Values estimated by a neural network for possibly hypothetical materials (not first-principles results).

[ML-HSE06] C₁₄H₈Br₂ (101) surface (No. 15), from the bulk band edges: VBM depth below vacuum = 6.20 eV